Surrogate-model predictions

Within surrogate HSE, Cl on C's site next to F on C's site in 4H-SiC (P63mc) is found to have an E$_{bind}$ ((Cl$_\text{C}$–F$_\text{C}$) (q = +2) formed from Cl$_\text{C}$ (q = +1) + F$_\text{C}$ (q = +1), energy released on pairing) of 1.2 eV.

Within surrogate HSE, Be on Ga's site next to interstitial Cu in wurtzite GaN (P63mc) is found to have an E$_{bind}$ ((Be$_\text{Ga}$–Cu$_\text{i}$) (q = +1) formed from Be$_\text{Ga}$ (q = -1) + Cu$_\text{i}$ (q = +2), energy released on pairing) of 2.07 eV.

Cadmium interstitial migration in polar orthorhombic HfO$_{2}$ (+2 charge state) was studied in ML-estimated r²SCAN, where its migration barrier equals 1.61 eV.

Hafnium-site cadmium complexed with oxygen-site carbon (CdHf–CO) in HfZrO$_{4}$ (#7) (an ordered alloy) was studied in ML-predicted HSE, where its E$_{bind}$ ((C$_\text{O}$–Cd$_\text{Hf}$) (q = -4) formed from C$_\text{O}$ (q = -2) + Cd$_\text{Hf}$ (q = -2), energy released on pairing) equals -0.54 eV.

Within ML-estimated HSE, Be on Zr's site next to interstitial F in monoclinic ZrO2 (P21/c) is found to have an E$_{bind}$ ((Be$_\text{Zr}$–F$_\text{i}$) (q = -1) formed from Be$_\text{Zr}$ (q = 0) + F$_\text{i}$ (q = -1), energy released on pairing) of 1.84 eV.

Within ML-predicted HSE, gallium-site magnesium complexed with gallium-site aluminum (MgGa–AlGa) in GaSb-I is found to have an E$_{bind}$ (neutral pair from neutral constituents, energy released on pairing) of -0.01 eV.

Within surrogate HSE, the lithium interstitial complexed with the lithium interstitial (Li$_\text{i}$–Li$_\text{i}$) in wurtzite ZnO is found to have an E$_{bind}$ (neutral pair from neutral constituents, energy released on pairing) of -0.32 eV.

Within ML-predicted r²SCAN, platinum interstitial migration in hexagonal BN (+1 charge state) is found to have a migration barrier of 0.39 eV.

Within estimated HSE, the oxygen interstitial complexed with zinc-site hafnium (O$_\text{i}$–Hf$_\text{Zn}$) in zinc-blende ZnSe (#216) (remark: shallow levels aren't counted) is found to have a transition level ε(+1/0) measured from the VBM of 2.06 eV.

Within estimated HSE, Fe on Ga's site next to Na on Ga's site in zinc-blende GaP (F-43m) is found to have an E$_{bind}$ ((Fe$_\text{Ga}$–Na$_\text{Ga}$) (q = -1) formed from Fe$_\text{Ga}$ (q = 0) + Na$_\text{Ga}$ (q = -1), energy released on pairing) of 0.37 eV.

B on C's site next to Na on C's site in C (Fd-3m) was studied in estimated HSE, where its E$_{bind}$ ((B$_\text{C}$–Na$_\text{C}$) (q = -1) formed from B$_\text{C}$ (q = -1) + Na$_\text{C}$ (q = 0), energy released on pairing) equals 1.19 eV.

Boron-site lutetium complexed with boron-site lithium (LuB–LiB) in cubic BAs (#216) was studied in surrogate HSE (remark: shallow levels aren't counted), where its transition level ε(−1/−2) measured down from the CBM equals 0.8 eV.

Within ML-predicted r²SCAN, manganese interstitial migration in zinc-blende CdTe (+1 charge state) is found to have a migration barrier of 0.45 eV.

Within ML-estimated HSE, Cd on Si's site next to F on O's site in α-quartz SiO2 (P3221) (remark: shallow levels aren't counted) is found to have a transition level ε(0/−1) measured from the VBM of 1.68 eV.

Within ML-estimated HSE, the vanadium interstitial complexed with a vacant aluminum site in B3 AlAs is found to have an E$_{bind}$ (Fermi energy at the conduction band edge, energy released on pairing) of 1.85 eV.

The hydrogen interstitial complexed with aluminum-site sodium (H$_\text{i}$–Na$_\text{Al}$) in alpha-Al$_{2}$O$_{3}$ (#167) was studied in ML-HSE, where its E$_{bind}$ ((Na$_\text{Al}$–H$_\text{i}$) (q = -1) formed from Na$_\text{Al}$ (q = -2) + H$_\text{i}$ (q = +1), energy released on pairing) equals 1.58 eV.